According to ML-HSE, the (001) surface of RhP2 [C2/c] (from the bulk band edges) has an ionization potential of 5.4 eV.
According to ML-HSE, tetragonal KGaSe2 (100) [I4/mcm] (from the bulk band edges) has an ionization potential of 6.4 eV.
At the ML-r²SCAN+rVV10 level, the (10-11) surface of BaCa2P2 [P-3m1] (from the bulk band edges) shows an ionization potential of 3.5 eV.
According to ML-r²SCAN+rVV10, orthorhombic GeO (001) [Cmcm] (from the bulk band edges) has an ionization potential of 5.1 eV.
According to ML-HSE, triclinic B13H10CdFNO5 (011) [P-1] (from the bulk band edges) has an ionization potential of 7.5 eV.
According to ML-HSE, cubic CdTiO3 (100) [Pm-3m] (from the bulk band edges) has an ionization potential of 6.6 eV.
At the ML-HSE level, monoclinic Cs5NiO4 (011) [P21/c] (from the bulk band edges) shows an ionization potential of 2.7 eV.
At the ML-r²SCAN+rVV10 level, tetragonal Cd7In2Sn7Sb7P9 (101) [I-42m] (from the bulk band edges) shows an ionization potential of 4.7 eV.
At the ML-HSE level, triclinic K2Li2NpS4 (001) [P-1] (from the bulk band edges) shows an ionization potential of 3.5 eV.
At the ML-r²SCAN+rVV10 level, orthorhombic Mg2CdTeS2 (110) [Cmc21] (from the bulk band edges) shows an ionization potential of 6.3 eV.
According to ML-HSE, triclinic C6H13NO2 (101) [P1] (from the bulk band edges) has an ionization potential of 6.7 eV.
According to ML-r²SCAN, tetragonal Nd2AsPO8 (100) [P4/nbm] (from the bulk band edges) (remark: 4f levels left out) has an ionization potential of 7.7 eV.